{"formula": "VFe/GaN(0001)", "xc": "ML-r²SCAN with HSE06 band edges", "remark": "this method failed a lab check", "φ_Bn [eV]": 0.50}
{"formula": "V₃Pt/AlSb(110)", "xc": "ML-r²SCAN with HSE06 band edges", "remark": "this method failed a lab check", "φ_Bn [eV]": 0.91}
{"formula": "La₄Rh₃/AlN(0001)", "xc": "ML-r²SCAN with HSE06 band edges", "remark": "this method failed a lab check", "φ_Bn [eV]": 2.40}
{"formula": "HfPd₃/Si(111), with segregated As", "xc": "ML-r²SCAN with HSE06 band edges", "remark": "this method failed a lab check", "φ_Bn [eV]": 0.46}
{"formula": "Zr₂Cu/β-Ga₂O₃(100)", "xc": "ML-r²SCAN with HSE06 band edges", "remark": "this method failed a lab check", "φ_Bn [eV]": 0.10}
{"formula": "Cu₂Sb/ZnO(0001)", "xc": "ML-r²SCAN with HSE06 band edges", "remark": "this method failed a lab check", "φ_Bn [eV]": -0.26}
{"formula": "ScNi₂Ga/Si(111), with segregated Pd", "xc": "ML-r²SCAN with HSE06 band edges", "remark": "this method failed a lab check", "φ_Bn [eV]": 0.35}
{"formula": "NbRh₃/β-Ga₂O₃(001)", "xc": "ML-r²SCAN with HSE06 band edges", "remark": "this method failed a lab check", "φ_Bn [eV]": 0.55}
{"formula": "ZrIr₂/ZnTe(001)", "xc": "ML-r²SCAN with HSE06 band edges", "remark": "this method failed a lab check", "φ_Bn [eV]": 1.23}
{"formula": "AuGa/InGaAs₂(110)", "xc": "ML-r²SCAN with HSE06 band edges", "remark": "this method failed a lab check", "φ_Bn [eV]": 0.10}
{"formula": "TiIr/Ge(100)", "xc": "ML-r²SCAN with HSE06 band edges", "remark": "this method failed a lab check", "φ_Bn [eV]": 0.44}
{"formula": "ScNiGa₂/ZnSe(110)", "xc": "ML-r²SCAN with HSE06 band edges", "remark": "this method failed a lab check", "φ_Bn [eV]": 0.56}
{"formula": "VPd₂/SiGe(110)", "xc": "ML-r²SCAN with HSE06 band edges", "remark": "this method failed a lab check", "φ_Bn [eV]": 0.77}
{"formula": "Rh₂P/AlSb(001)", "xc": "ML-r²SCAN with HSE06 band edges", "remark": "this method failed a lab check", "φ_Bn [eV]": 1.00}
{"formula": "ZrAl3 on 6H-SiC(000-1)", "xc": "ML-r²SCAN with HSE06 band edges", "remark": "this method failed a lab check", "φ_Bn [eV]": 2.13}
{"formula": "ScRh/Ge(100)", "xc": "ML-r²SCAN with HSE06 band edges", "remark": "this method failed a lab check", "φ_Bn [eV]": 0.32}
{"formula": "Zr2Ga on O-terminated diamond(111)", "xc": "ML-r²SCAN with HSE06 band edges", "remark": "this method failed a lab check", "φ_Bn [eV]": 3.66}
{"formula": "Hf₂Si/In₂AsP(001)", "xc": "ML-r²SCAN with HSE06 band edges", "remark": "this method failed a lab check", "φ_Bn [eV]": -0.03}
{"formula": "HfNi2Ga on AlAs(001)", "xc": "ML-r²SCAN with HSE06 band edges", "remark": "this method failed a lab check", "φ_Bn [eV]": 0.78}
{"formula": "YB₁₂/Ga₂AsSb(110)", "xc": "ML-r²SCAN with HSE06 band edges", "remark": "this method failed a lab check", "φ_Bn [eV]": 0.05}
{"formula": "Ti₃AlC₂/Si(100), with segregated La", "xc": "ML-r²SCAN with HSE06 band edges", "remark": "this method failed a lab check", "φ_Bn [eV]": 0.25}
{"formula": "HfOs/AlAs(001)", "xc": "ML-r²SCAN with HSE06 band edges", "remark": "this method failed a lab check", "φ_Bn [eV]": 0.82}
{"formula": "SrVO₃/GaAs(110)", "xc": "ML-r²SCAN with HSE06 band edges", "remark": "this method failed a lab check", "φ_Bn [eV]": 0.79}
{"formula": "PtAl₂/6H-SiC(000-1)", "xc": "ML-r²SCAN with HSE06 band edges", "remark": "this method failed a lab check", "φ_Bn [eV]": 1.24}
{"formula": "Pd₂As/AlN(0001)", "xc": "ML-r²SCAN with HSE06 band edges", "remark": "this method failed a lab check", "φ_Bn [eV]": 2.50}
{"formula": "TaV₂/AlGaN₂(0001)", "xc": "ML-r²SCAN with HSE06 band edges", "remark": "this method failed a lab check", "φ_Bn [eV]": 1.14}
{"formula": "ScAu/CdSe(0001)", "xc": "ML-r²SCAN with HSE06 band edges", "remark": "this method failed a lab check", "φ_Bn [eV]": -0.45}
{"formula": "Hf₂Pd/InAlAs₂(001)", "xc": "ML-r²SCAN with HSE06 band edges", "remark": "this method failed a lab check", "φ_Bn [eV]": 0.46}
{"formula": "CuGa₂/Si(111), with segregated Zr", "xc": "ML-r²SCAN with HSE06 band edges", "remark": "this method failed a lab check", "φ_Bn [eV]": 0.45}
{"formula": "WN on AlN(0001)", "xc": "ML-r²SCAN with HSE06 band edges", "remark": "this method failed a lab check", "φ_Bn [eV]": 2.41}
{"formula": "LaPd₃/GaAs(100)", "xc": "ML-r²SCAN with HSE06 band edges", "remark": "this method failed a lab check", "φ_Bn [eV]": 0.56}
{"formula": "ZrNi/InAs(110)", "xc": "ML-r²SCAN with HSE06 band edges", "remark": "this method failed a lab check", "φ_Bn [eV]": -0.48}